A machine-learned model estimated all of the following values to approximate the stated functional; they are not calculations or measurements. Some random noise has been added.

The short answer is that the ML-predicted HSE06 defect-defect binding energy for the Sc-on-Ge substitution next to Pd on the Ge sublattice in SiGe (F-43m) (remark: all defects neutral) is 0.6 eV.
The binding energy (energy released when two neutral defects form a neutral pair) obtained with ML-predicted HSE06 for Mn on the Ge sublattice directly beside substitutional Se on the Ge site in germanium is about 1.9 eV.
ML-predicted HSE06 puts the total vacancy-dopant binding energy for a dopant-vacancy complex of composition P2B2V in Si (Fd-3m) (remark: all defects neutral) at 4.88 eV.
Estimated total vacancy-dopant binding energy for the C3BeV complex in silicon (remark: all defects neutral) (ML-predicted HSE06): 3.0 eV.
Note that the ML-predicted HSE06 pair binding energy (energy of the isolated neutral defects minus that of the neutral pair) for a pair of adjacent defects in germanium comprising substitutional Hf on the Ge site and an extra Ti atom between lattice sites is 1.3 eV.
Note on substitutional Se on the Ge site with one O atom in an interstitial position as its nearest neighbour in SiGe (F-43m): pair binding energy (neutral charge states, negative if unbound) with ML-predicted HSE06 is 1.7 eV.
This section concerns the nearest-neighbour pair of one Ag atom in place of a host Si atom and the Au-on-Si substitution in Si (Fd-3m), whose binding energy (drop in energy from two distant neutral defects to one neutral pair) in ML-predicted HSE06 is 1.0 eV.
The pair binding energy (energy of the isolated neutral defects minus that of the neutral pair) obtained with ML-predicted HSE06 for a single Y atom replacing Si with Ga on the Si sublattice as its nearest neighbour in SiGe, ordered as zinc blende (the real alloy is random) is about 0.4 eV.
